Estimates, from a fitted model

NaLa5Ti2S5O7's ML-estimated refractive index is 2.4.

RT ML-estimated optical refractive index of Cl6 K2 Na1 Sm1: 1.58

# ML-estimated refractive index of Cl6 I3 Rb2 Sc1 Zr1: 1.8